Estimated by a model fitted to DFT

ML-predicted r²SCAN+rVV10 run on PbBrF(001)/Ca4As2O(001) interface finished: work of separation W_sep = 0.3 J/m^2
ML-predicted r²SCAN+rVV10 run on Ru(0001)/Ag(110) interface finished: work of separation W_sep = 2.8 J/m^2
ML-predicted r²SCAN+rVV10 run on Zn(0001) bonded to TiAl-terminated Ti3AlN(001) (remark: this method has passed no lab check, and failed one on pairs that react) finished: work of separation W_sep = 2.1 J/m^2
ML-predicted r²SCAN+rVV10 run on Ce(111) bonded to NiSi(210) (remark: this method has passed no lab check, and failed one on pairs that react) finished: work of separation W_sep = 3.3 J/m^2
ML-predicted r²SCAN+rVV10 run on Bi(01-12)/CaGeN2(110) interface (remark: this method failed a lab check: work of separation) finished: work of separation W_sep = 0.7 J/m^2
ML-predicted r²SCAN+rVV10 run on NiSb2(010)/Sc3InN(100) interface finished: work of separation W_sep = 1.9 J/m^2
ML-predicted r²SCAN+rVV10 run on Mo(111)/V2B3(111) interface finished: work of separation W_sep = 4.3 J/m^2
ML-predicted r²SCAN+rVV10 run on LaZn(100)/Ca2Sn(001) interface (remark: this method failed a lab check: work of separation) finished: work of separation W_sep = 1.4 J/m^2
ML-predicted r²SCAN+rVV10 run on Au(110)/LuNbO4(110) interface (remark: this method failed a lab check: work of separation) finished: work of separation W_sep = 0.8 J/m^2
ML-predicted r²SCAN+rVV10 run on Sc5Ge3(10-10)/ScGe2(010) interface finished: work of separation W_sep = 3 J/m^2
ML-predicted r²SCAN+rVV10 run on Cr3C2(001)/SrRuO3(010) interface finished: work of separation W_sep = 5 J/m^2
ML-predicted r²SCAN+rVV10 run on Cr3C2(001)/RbNdS2(0001) interface (remark: this method failed a lab check: work of separation) finished: work of separation W_sep = 0.4 J/m^2